Values estimated by a neural network for possibly hypothetical materials

Compound	Symmetry	System	Method	Remark	Result
UB6S3O9	R-3	-	ML-DFT (r2SCAN)	-	total (electronic + ionic) dielectric constant 6.06
H49W51 glass (density 1.737 g/cm³)	-	-	ML-r²SCAN+rVV10	a learned potential made the glass	elastic modulus 143 GPa
gold arsenide AuAs4	P2_1/c	(10-2) slab	ML-RPBE	-	ΔE_O (RPBE) 0.90 eV
Cmc21 Gd3GaO6(110) on I-42d CuGaS2(110)	-	-	ML-r²SCAN+rVV10 with HSE06 band edges	4f levels left out	valence band lineup (Gd3GaO6 measured from CuGaS2) -2.11 eV